ML estimates.

* monolayer MoSSe (Se side down) on Cu3Au(111): ML-r2SCAN+rVV10 unrelaxed work of separation 0.7 J/m²
* titanium carbide (100)–1L bismuth oxybromide interface: ML-r2SCAN+rVV10 unrelaxed work of separation 0.3 J/m²
* cadmium(101̄0)–1L gallium telluride interface: ML-r2SCAN+rVV10 unrelaxed work of separation 0.3 J/m²
* monolayer PdS2 on NbS2: ML-r2SCAN+rVV10 unrelaxed work of separation 0.3 J/m²